ML-r²SCAN, quasi-harmonic to first order gives HfTiC (Pmmn) a direction-averaged linear expansion coefficient αL(300 K) computed with the r2SCAN functional of 5.5 ×10⁻⁶ K⁻¹. ML-DFT (r2SCAN) gives MnNiGe (P4/nmm) a direction-averaged coefficient of linear thermal expansion (CLTE) at 300 K of 14.7 ×10⁻⁶ K⁻¹. ML-r²SCAN, quasi-harmonic to first order gives Pd2Bi (Pnma) a direction-averaged linear expansion coefficient αL(300 K) computed with the r2SCAN functional of 17.6 ×10⁻⁶ K⁻¹. ML-r²SCAN, quasi-harmonic to first order gives Y3NiSn2 (Pnma) a direction-averaged linear expansion coefficient αL(300 K) computed with the r2SCAN functional of 11.2 ×10⁻⁶ K⁻¹. ML-r²SCAN, quasi-harmonic to first order predicts that PbLa2ZnO5 (I4/mcm) has a direction-averaged linear expansion coefficient αL(300 K) computed with the r2SCAN functional of 13.0 ×10⁻⁶ K⁻¹. ML-r²SCAN, quasi-harmonic to first order predicts that CaIn2Ga6 (I41/amd) has a direction-averaged linear expansion coefficient αL(300 K) computed with the r2SCAN functional of 21.1 ×10⁻⁶ K⁻¹. ML-r²SCAN, quasi-harmonic to first order gives In2Ni3Pd3Pt6Rh3 (I-4m2) a direction-averaged linear expansion coefficient αL(300 K) computed with the r2SCAN functional of 10.7 ×10⁻⁶ K⁻¹. ML-r²SCAN+rVV10, quasi-harmonic to first order predicts that K3VSe4 (Pnma) has a direction-averaged linear expansion coefficient αL(300 K) computed with the r2SCAN functional of 28.6 ×10⁻⁶ K⁻¹. ML-DFT (r2SCAN) predicts that Al3Si2B3 (Pmn21) has a direction-averaged coefficient of linear thermal expansion (CLTE) at 300 K of 7.8 ×10⁻⁶ K⁻¹. ML-r²SCAN, quasi-harmonic to first order predicts that MnHfN2 (P4/mmm) has a direction-averaged linear expansion coefficient αL(300 K) computed with the r2SCAN functional of 8.5 ×10⁻⁶ K⁻¹. ML-DFT (r2SCAN) predicts that RbLiLa2O4 (Cmcm) has a direction-averaged coefficient of linear thermal expansion (CLTE) at 300 K of 14.7 ×10⁻⁶ K⁻¹. ML-DFT (r2SCAN) predicts that Mn13Si2 (Cmmm) has a direction-averaged coefficient of linear thermal expansion (CLTE) at 300 K of 15.8 ×10⁻⁶ K⁻¹. ML-r²SCAN, quasi-harmonic to first order gives gallium antimonate (P2/c) a direction-averaged linear expansion coefficient αL(300 K) computed with the r2SCAN functional of 5.6 ×10⁻⁶ K⁻¹. ML-r²SCAN, quasi-harmonic to first order gives lithium osmate (R-3) a direction-averaged linear expansion coefficient αL(300 K) computed with the r2SCAN functional of 12.3 ×10⁻⁶ K⁻¹. ML-DFT (r2SCAN) gives Ta5Ni4As4 (I4/m) a direction-averaged coefficient of linear thermal expansion (CLTE) at 300 K of 8.7 ×10⁻⁶ K⁻¹. ML-r²SCAN, quasi-harmonic to first order predicts that LuAl9O15 (P21/c) has a direction-averaged linear expansion coefficient αL(300 K) computed with the r2SCAN functional of 5.2 ×10⁻⁶ K⁻¹.